Provenance: each value below was estimated by a machine-learned model emulating the named method, and none was calculated or measured. Some random noise has been added.

The table lists the estimated r²SCAN relaxed interfacial work of separation for Nb2O5 (111) covered first with 2.0e14 atoms/cm² of S and then with Os (0001) (remark: not checked against measurements) as 0.0 J m⁻².
The relaxed adhesion energy (work per area to split the interface, minimized over which surface keeps the impurity) obtained with estimated r2SCAN+rVV10 for Ta-terminated ε-TaN-type TaN (0001) covered first with 11.2 F atoms per square nanometre and then with Ag (001) (remark: this method has passed no lab check, and failed one on pairs that react) is 0.2 J m⁻².
Property: interfacial work of separation (both surfaces relaxed, impurity retained by the one that binds it more strongly); system: the Bi (0001)/CoSi2 (111) stack with 4.1e14 C atoms per square centimetre between the layers (remark: this method has passed no lab check, and failed one on pairs that react); estimated r2SCAN+rVV10 value: 0.65 J m⁻².
Estimated r²SCAN relaxed work of adhesion for Ti2N (101) coated with Bi (0001), with a sheet density of 3.5e14 Cl atoms per cm² at the boundary (remark: not checked against measurements): 0.47 J m⁻².
Note on the Co (0001)-on-quartz-type SiO2 (0001) interface carrying 4.9 atoms/nm² of Cr (remark: this method failed a lab check: a work of adhesion's change between two substrates): impurity-modified work of separation with estimated r2SCAN+rVV10 is 0.83 J m⁻².
